Approximate values: calculated results with some random noise added.

Note on Al for Si in plane 2 (site 1, with 2 Ge and 2 Si as neighbours) at a contact of amorphous Ti0.50(Si,Ge)0.50 on Si0.5Ge0.5, wide sample 7: n-SBH change with approximate HSE06 + spin-orbit coupling is about 0.2 eV.
If you need the n-SBH change for B substituting for Si on the film side of the a-Ti0.33(Si,Ge)0.67/Si0.5Ge0.5 contact (site 7, coordinated to 4 Ti, 2 Ge and 2 Si, sample 4), approximate r2SCAN (VASP, relaxed) gives about -0.01 eV.
For the Sn-on-Si defect in atomic layer 4 (site 2, next to 4 Si atoms) of the Si/amorphous Ti0.50Si0.50 junction, sample 11, we find the approximate r2SCAN (VASP, unrelaxed) n-SBH change to be -0.11 eV.
For the As-on-Si defect in atomic layer 4 (site 1, next to 4 Si atoms) of the Si/amorphous Mo0.33Si0.67 junction, sample 1, we find the approximate HSE06 + spin-orbit coupling n-SBH change to be about -0.61 eV.
The short answer is that the approximate HSE06 + spin-orbit coupling n-SBH change for Sn substituting for Si in the film (site 10, 5 Ti and 3 Si neighbors) of the amorphous Ti0.50Si0.50/Si contact (wide sample 6) is 0.04 eV.
With exchange and correlation described by approximate HSE06 + spin-orbit coupling, the n-SBH change for the As_Si defect coordinated to 1 Ti and 4 Si at site 4 in plane 2 of Si/a-Ti0.33Si0.67 junction sample 2 is -0.32 eV.
Next is P for Si in plane 1 (site 3, with 4 Ti and 2 Si as neighbours) at a contact of amorphous Ti0.50(Si,Ge)0.50 on Si0.5Ge0.5, sample 6, where approximate r2SCAN (VASP, unrelaxed, k points: 2) puts the n-SBH change at about 0.0 eV.
In the approximate r2SCAN (VASP, relaxed, spin orbit: False) description of In for Si in plane 2 (site 4, with 1 Ti and 4 Si as neighbours) at a contact of amorphous Ti0.33Si0.67 on Si, sample 1, the n-SBH change is about 0.05 eV.
For a system consisting of P substituting for Ge in plane 2 (site 3, 1 Ge and 3 Si neighbors) at the a-Ti0.33(Si,Ge)0.67/Si0.5Ge0.5 interface, sample 3, the approximate HSE06 + spin-orbit coupling n-SBH change is about -0.69 eV.
Here the n-SBH change for the In-on-Si defect in atomic layer 4 (site 1, next to 4 Si atoms) of the Si/amorphous Pt0.50Si0.50 junction, sample 3 is given by approximate r2SCAN (VASP, relaxed, k points: 4, spin orbit: False) as -0.2 eV.
The predicted n-SBH change for Se replacing Si in atomic plane 1 of the interface between amorphous Ti0.50Si0.50 and Si (site 4, coordinated to 3 Ti and 2 Si, wide sample 4), using approximate HSE06 + spin-orbit coupling, is 0.17 eV.
As for As for Si in plane 1 (site 2, with 2 Ti and 2 Si as neighbours) at a contact of amorphous Ti0.50Si0.50 on Si, sample 10, the n-SBH change with approximate r2SCAN (VASP, relaxed, k points: 4) comes out at -0.02 eV.
The predicted n-SBH change for the B-on-Si defect in atomic layer 3 (site 2, next to 4 Si atoms) of the Si/amorphous Ni0.50Si0.50 junction, sample 1, using approximate HSE06 + spin-orbit coupling, is 0.39 eV.
